Compound & Space group & Functional & Remark & Result \\
\hline
BaCaLa$_2$Fe & P4$_2$/mmc & ML-r2SCAN & - & formation energy 0.2 eV per atom \\
Sc$_3$ZnN & Cmcm & ML-r2SCAN & - & predicted band gap 0.0 eV \\
Hf$_3$CoRh$_2$Bi$_3$ & Pnma & ML-r2SCAN & - & bulk modulus 119 GPa \\
amorphous Ti-Al-O-N (cation ratio Ti:Al = 51:49, N/(N+O) = 0.49) & - & ML-r2SCAN+rVV10 & a learned potential made the glass & density 3.7 g/cm³ \\